Estimated by a model fitted to DFT

IrO2(110) deposited on Bi2Te2S(0001); ML-estimated r2SCAN+rVV10 (remark: this method failed a lab check: work of separation); work of separation 0.64 J/m²
Fm-3m BaF2(111) on R-3c NdAlO3(01-12); ML-estimated r2SCAN+rVV10; work of separation 1.05 J/m²
YCuS2(100) deposited on Pr2O2S(01-11); ML-estimated r2SCAN+rVV10; work of separation 0.69 J/m²
R-3m PdCoO2(01-15) on Fm-3m Rb2O(111); ML-estimated r2SCAN+rVV10 (remark: this method failed a lab check: work of separation); work of separation 0.96 J/m²
SrPd5(0001) deposited on Mo2B(211); ML-estimated r2SCAN+rVV10; work of separation 4.34 J/m²
Ti5Al2C3(0001) deposited on PdSb2(111); ML-estimated r2SCAN+rVV10; work of separation 3.34 J/m²
Ni(111)/orthorhombic perovskite-type LaInO3(010) interface; ML-estimated r2SCAN+rVV10 (remark: this method failed a lab check: a work of adhesion's change between two substrates); work of separation 2.2 J/m²
ZrS(001) deposited on ScS(100); ML-estimated r2SCAN+rVV10; work of separation 1.2 J/m²
LaCu2(10-10) deposited on Ta2B(101); ML-estimated r2SCAN+rVV10; work of separation 4.04 J/m²
ZnV2O6(10-1) deposited on Te3SeO8(001); ML-estimated r2SCAN+rVV10; work of separation 0.41 J/m²
P213 CoSi(100) on Im-3 IrAs3(100); ML-estimated r2SCAN+rVV10 (remark: this method failed a lab check: work of separation); work of separation 1.94 J/m²
KDyS2(10-14) deposited on KH(110); ML-estimated r2SCAN+rVV10; work of separation 0.56 J/m²
Pm-3m FeRh(100) on P63/mmc CrSb(0001); ML-estimated r2SCAN+rVV10; work of separation 3.62 J/m²
BaPbO3(121) deposited on Ca3SnO(110); ML-estimated r2SCAN+rVV10; work of separation 2.47 J/m²
Ir(100) deposited on CaTi2O4(001); ML-estimated r2SCAN+rVV10; work of separation 2.76 J/m²
Cr3C2(001) deposited on Cs2PtC2(10-10); ML-estimated r2SCAN+rVV10 (remark: this method failed a lab check: work of separation); work of separation 0.85 J/m²